compound, functional, remark, electron barrier from the first layer into the second [eV]
"gallium arsenide/In0.0625Al0.125Ga0.8125P heterojunction, strained to InP (001)", ML-HSE06+SOC, this method failed a lab check, 0.20
"In0.375Al0.25Ga0.375As0.375Sb0.625/Hg0.25Cd0.75S0.375Se0.625 heterojunction, strained to In0.1875Al0.8125Sb (001)", ML-HSE06+SOC, this method failed a lab check, -0.53
"HgMgTe (18.75% Hg)/HgCdTe (68.75% Hg) heterojunction, strained to CdTe (001)", ML-HSE06+SOC, this method failed a lab check, -1.23
In0.5Ga0.5As/In0.375Al0.5625Ga0.0625As on AlAs(001), ML-HSE06+SOC, this method failed a lab check, 0.57
Al0.25Ga0.75As0.8125P0.1875/In0.5Al0.4375Ga0.0625As on InP(001), ML-HSE06+SOC, this method failed a lab check, -0.08
Si0.75Ge0.25/Al0.75Ga0.25As0.875P0.125 on Ge(001), ML-HSE06+SOC, this method failed a lab check, 0.56
Hg0.5625Cd0.4375Se/In0.8125Al0.1875As on Zn0.03Cd0.97S(001), ML-HSE06+SOC, this method failed a lab check, 0.70
"ZnCdSe (68.75% Zn)/germanium heterojunction, strained to Zn0.875Cd0.125Se (001)", ML-HSE06+SOC, this method failed a lab check, 0.08
"ZnMgS (6.25% Zn)/In0.4375Ga0.5625As0.8125P0.125Sb0.0625 heterojunction, strained to ZnSe (001)", ML-HSE06+SOC, this method failed a lab check, -0.83
GaAs/GaAs0.9375Sb0.0625 on GaAs(001), ML-HSE06+SOC, this method failed a lab check, -0.05
"GaAsSb (43.75% Sb)/AlAsP (37.5% P) heterojunction, strained to GaP (001)", ML-HSE06+SOC, this method failed a lab check, -0.29
"AlAsP (75% P)/In0.375Al0.4375Ga0.1875P heterojunction, strained to Ge (001)", ML-HSE06+SOC, this method failed a lab check, 0.34
"ZnCdTe (6.25% Zn)/HgMgTe (56.25% Hg) heterojunction, strained to Hg0.125Cd0.875Te (001)", ML-HSE06+SOC, this method failed a lab check, -0.29
AlSb/CdS on InAs(001), ML-HSE06+SOC, this method failed a lab check, -1.18
"AlGaAs (12.5% Al)/InGaAs (50% In) heterojunction, strained to Si (110)", ML-HSE06+SOC, this method failed a lab check, -0.42
"Al0.375Ga0.625P0.5Sb0.5/In0.125Ga0.875P0.8125Sb0.1875 heterojunction, strained to GaAs (110)", ML-HSE06+SOC, this method failed a lab check, 0.24
"In0.25Ga0.75As0.6875Sb0.3125/AlGaSb (68.75% Al) heterojunction, strained to InSb (110)", ML-HSE06+SOC, this method failed a lab check, 1.34
"AlGaAs (6.25% Al)/germanium heterojunction, strained to Al0.4375Ga0.5625As (001)", ML-HSE06+SOC, this method failed a lab check, -0.02
In0.375Al0.625N/In0.0625Al0.9375N on In0.375Al0.625N(0001), ML-HSE06+SOC, this method failed a lab check, 1.21
In0.0625Al0.9375Sb/Al0.875Ga0.125Sb on GaSb(001), ML-HSE06+SOC, this method failed a lab check, 0.01
"AlGaSb (56.25% Al)/In0.6875Al0.125Ga0.1875As heterojunction, strained to InP (110)", ML-HSE06+SOC, this method failed a lab check, -0.67
"In0.5Ga0.5As0.8125P0.1875/In0.75Al0.25As0.6875P0.3125 heterojunction, strained to InP (001)", ML-HSE06+SOC, this method failed a lab check, 0.22
"indium phosphide/SiGe (6.25% Ge) heterojunction, strained to Si0.6875Ge0.3125 (001)", ML-HSE06+SOC, this method failed a lab check, -0.27
GaAs0.375P0.625/GaAs0.25Sb0.75 on GaAs(001), ML-HSE06+SOC, this method failed a lab check, -0.05